In₀.₁₂₅Ga₀.₈₇₅As₀.₁₂₅Sb₀.₈₇₅/In₀.₃₁₂₅Al₀.₂₅Ga₀.₄₃₇₅Sb heterostructure, coherently strained to (001)-oriented GaSb by ML-HSE06 + spin-orbit coupling (remark: this method failed a lab check) -> CBO (In₀.₃₁₂₅Al₀.₂₅Ga₀.₄₃₇₅Sb relative to In₀.₁₂₅Ga₀.₈₇₅As₀.₁₂₅Sb₀.₈₇₅) 0.4 eV
Ga₀.₁₂₅In₀.₈₇₅As/In₀.₆₈₇₅Al₀.₃₁₂₅As₀.₈₇₅Sb₀.₁₂₅ heterostructure, coherently strained to (001)-oriented InAs by ML-HSE06 + spin-orbit coupling (remark: this method failed a lab check) -> CBO (In₀.₆₈₇₅Al₀.₃₁₂₅As₀.₈₇₅Sb₀.₁₂₅ relative to In₀.₈₇₅Ga₀.₁₂₅As) 0.4 eV
AlAs/Hg₀.₀₆₂₅Zn₀.₉₃₇₅Se₀.₉₃₇₅Te₀.₀₆₂₅ heterostructure, coherently strained to (110)-oriented GaAs by ML-HSE06 + spin-orbit coupling (remark: this method failed a lab check) -> CBO (Hg₀.₀₆₂₅Zn₀.₉₃₇₅Se₀.₉₃₇₅Te₀.₀₆₂₅ relative to AlAs) -0.3 eV
InP/Al₀.₃₁₂₅In₀.₆₈₇₅As heterostructure, coherently strained to (001)-oriented In₀.₅Al₀.₅As by ML-HSE06 + spin-orbit coupling (remark: this method failed a lab check) -> CBO (In₀.₆₈₇₅Al₀.₃₁₂₅As relative to InP) 0.0 eV
AlAs0.8125P0.1875/Si0.53125Ge0.46875 on Si0.03125Ge0.96875(001) by ML-HSE06 + spin-orbit coupling (remark: this method failed a lab check) -> CBO (Si₀.₅₃₁₂₅Ge₀.₄₆₈₇₅ relative to AlAs₀.₈₁₂₅P₀.₁₈₇₅) -0.2 eV
ZnS₀.₂₅Se₀.₂₅Te₀.₅/Hg₀.₃₁₂₅Mg₀.₆₈₇₅S₀.₈₇₅Te₀.₁₂₅ heterostructure, coherently strained to (001)-oriented InP by ML-HSE06 + spin-orbit coupling (remark: this method failed a lab check) -> CBO (Hg₀.₃₁₂₅Mg₀.₆₈₇₅S₀.₈₇₅Te₀.₁₂₅ relative to ZnS₀.₂₅Se₀.₂₅Te₀.₅) -0.7 eV
In₀.₇₅Ga₀.₂₅As₀.₅P₀.₅/Al₀.₃₇₅In₀.₆₂₅P heterostructure, coherently strained to (001)-oriented AlAs by ML-HSE06 + spin-orbit coupling (remark: this method failed a lab check) -> CBO (In₀.₆₂₅Al₀.₃₇₅P relative to In₀.₇₅Ga₀.₂₅As₀.₅P₀.₅) 0.6 eV
GaP/Al₀.₈₇₅Ga₀.₁₂₅As₀.₈₁₂₅P₀.₁₈₇₅ heterostructure, coherently strained to (110)-oriented Al₀.₅₆₂₅Ga₀.₄₃₇₅As by ML-HSE06 + spin-orbit coupling (remark: this method failed a lab check) -> CBO (Al₀.₈₇₅Ga₀.₁₂₅As₀.₈₁₂₅P₀.₁₈₇₅ relative to GaP) 0.0 eV
In₀.₀₆₂₅Ga₀.₉₃₇₅As₀.₁₈₇₅Sb₀.₈₁₂₅/In₀.₅Al₀.₅As₀.₇₅Sb₀.₂₅ heterostructure, coherently strained to (001)-oriented In₀.₈₇₅Al₀.₁₂₅As by ML-HSE06 + spin-orbit coupling (remark: this method failed a lab check) -> CBO (In₀.₅Al₀.₅As₀.₇₅Sb₀.₂₅ relative to In₀.₀₆₂₅Ga₀.₉₃₇₅As₀.₁₈₇₅Sb₀.₈₁₂₅) 0.0 eV
In₀.₂₅Al₀.₇₅As₀.₆₂₅P₀.₃₇₅/Ga₀.₁₂₅Al₀.₈₇₅As heterostructure, coherently strained to (001)-oriented Al₀.₅₆₂₅Ga₀.₄₃₇₅P by ML-HSE06 + spin-orbit coupling (remark: this method failed a lab check) -> CBO (Al₀.₈₇₅Ga₀.₁₂₅As relative to In₀.₂₅Al₀.₇₅As₀.₆₂₅P₀.₃₇₅) 0.1 eV
Al₀.₅In₀.₅P/In₀.₃₇₅Ga₀.₆₂₅As₀.₈₇₅P₀.₁₂₅ heterostructure, coherently strained to (001)-oriented InP by ML-HSE06 + spin-orbit coupling (remark: this method failed a lab check) -> CBO (In₀.₃₇₅Ga₀.₆₂₅As₀.₈₇₅P₀.₁₂₅ relative to In₀.₅Al₀.₅P) -0.5 eV
Ga₀.₈₇₅In₀.₁₂₅As/In₀.₁₂₅Al₀.₅₆₂₅Ga₀.₃₁₂₅As₀.₇₅P₀.₂₅ heterostructure, coherently strained to (110)-oriented GaAs by ML-HSE06 + spin-orbit coupling (remark: this method failed a lab check) -> CBO (In₀.₁₂₅Al₀.₅₆₂₅Ga₀.₃₁₂₅As₀.₇₅P₀.₂₅ relative to In₀.₁₂₅Ga₀.₈₇₅As) 0.4 eV